Values estimated by a neural network for possibly hypothetical materials (not simulated directly).

junction between In0.25Ga0.75As0.4375P0.5625 and In0.125Ga0.875As0.6875Sb0.3125 (substrate: AlP0.625Sb0.375(001)); ML-HSE06+SOC (remark: this method failed a lab check); valence band offset of the first layer with respect to the second layer -0.59 eV